Approximate values: calculated results with some random noise added.

In the case of a half-Heusler ZrCoBi(110)/cubic La2Hf2O7(110) heterostructure, the conduction-band edge of ZrCoBi above that of La2Hf2O7 from approximate r2SCAN+rVV10 with HSE06 band edges is -1.22 eV.
Using approximate r2SCAN+rVV10 with HSE06 band edges, we find that the conduction-band edge of InSe above that of LiOH for an InSe(0001) (P6_3/mmc)/tetragonal LiOH(001) heterostructure is about -4.9 eV.
With approximate r2SCAN+rVV10 with HSE06 band edges, the conduction-band edge of IrF3 above that of AlGaN2 for a rhombohedral IrF3(10-11)/orthorhombic AlGaN2(010) [wurtzite (10-10)] heterostructure is about -1.3 eV.
If you need the conduction-band edge of MgCN2 above that of CaCd2P2 for a rhombohedral MgCN2(01-12)/trigonal CaCd2P2(10-11) heterostructure, approximate r2SCAN+rVV10 with HSE06 band edges gives 1.8 eV.
At the approximate r2SCAN+rVV10 with HSE06 band edges level, the conduction-band edge of BaSnO3 above that of In2Se3 for Pm-3m BaSnO3(110) on P61 In2Se3(10-10) is about -1.04 eV.
Modelling Fm-3m HfO2(111) on R-3m KLaO2(0001) with approximate r2SCAN+rVV10 with HSE06 band edges, one finds that the conduction-band edge of HfO2 above that of KLaO2 is -3.88 eV.
Applied to a tetragonal BaHfN2(001)/cubic MgAl2O4(100) heterostructure, approximate r2SCAN+rVV10 with HSE06 band edges gives the conduction-band edge of BaHfN2 above that of MgAl2O4 as about -1.38 eV.
The approximate r2SCAN+rVV10 with HSE06 band edges number for the conduction-band edge of FeP2 above that of BaTiO3 of an orthorhombic FeP2(101)/orthorhombic BaTiO3(100) heterostructure is about -0.3 eV.
In approximate r2SCAN+rVV10 with HSE06 band edges, the conduction-band edge of ZnSe above that of Sr3Sn2O7 associated with a cubic ZnSe(100)/orthorhombic Sr3Sn2O7(100) heterostructure is 0.07 eV.
In this work, the conduction-band edge of Ag2BaSnSe4 above that of Sr4As2O for an orthorhombic Ag2BaSnSe4(010)/tetragonal Sr4As2O(101) heterostructure at the approximate r2SCAN+rVV10 with HSE06 band edges level is 0.1 eV.
With approximate r2SCAN+rVV10 with HSE06 band edges, the conduction-band edge of GeO2 above that of PbClF for a tetragonal GeO2(100)/tetragonal PbClF(001) heterostructure is -2.52 eV.
Applied to an orthorhombic SrCO3(101)/rhombohedral LaAlO3(01-12) heterostructure, approximate r2SCAN+rVV10 with HSE06 band edges gives the conduction-band edge of SrCO3 above that of LaAlO3 as 0.0 eV.
